Estimated by a model fitted to DFT

At the ML-HSE06 level, the first-neighbour pair formed by Ga at a site normally held by Si and a single N interstitial in 4H-SiC (remark: shallow levels aren't counted) shows a (+2/+1) level measured from the valence band maximum of 0.11 eV.
According to surrogate HSE06, Cl at a site normally held by O as a nearest neighbour of the Co_i defect in monoclinic ZrO2 [P21/c] has an energy released by the reaction Cl_O(+1) + Co_i(+1) → Cl_O–Co_i(+2) of -0.02 eV.
According to estimated HSE06, the nearest-neighbour configuration of the Cr_i defect and a vacancy left by a missing O atom in low quartz (SiO2) has a binding energy (positive if they attract) (Fermi level at the valence band's top) of -2.39 eV.
At the ML-predicted HSE06 level, the Ca_Hf-Si_Hf pair in HfO2 [Pca21] shows a stabilization energy of the pair in Ca_Hf(0) + Si_Hf(0) → Ca_Hf–Si_Hf(0) of 1.41 eV.
According to ML-HSE06, carbon substituting for aluminum next to iron replacing an aluminum atom in α-Al2O3 [R-3c] has a binding energy with the Fermi level at the valence band's top of -0.69 eV.